Estimates, from a fitted model

Columns: ML-estimated band gap [eV]; ML-estimated thermal conductivity [W/(m K)]
(SH4)2PdCl6 (Fm-3m) = 2.58 1.63
Ir0.92Ge0.08F4 = 1.45 2.53
Pb0.84Sr0.16S = 1.16 0.83
Sr4CdGe4O13 = 4.40 2.01
Ca11As7O28 = 5.36 3.05
ZnCuH3BrO3 = 2.93 2.59
TmV1.98Sb0.02BiO8 (I4_1/amd, no. 141) = 2.66 2.71
HgSc2Se4 = 1.01 1.34
Na2La2Sb2S9 = 2.05 0.96
Ba3P2(SiO4)3 = 6.36 2.28
Pr3GdO6 = 4.44 2.08
AgCu2NbO4 = 2.01 1.17
Cs3Ga3Ge7S20 = 3.25 1.01
SnCl4 (tin(IV) chloride) = 4.64 1.25
K2HgS2 = 2.85 1.18
Pb0.88Sr0.12S = 1.04 0.84
Al2CdSeS3 = 3.59 1.93
GeS0.61Se0.39 = 1.40 1.42
HfS2.7Se0.3 = 1.95 3.61
BaBeO5Y2 = 5.61 2.41
Li5SiAs3 = 1.75 3.80
AgBi2Se3F = 0.69 0.468
TlHoSe2 = 1.50 1.10
K2PdI6 (P4/mnc, no. 128) = 1.15 0.71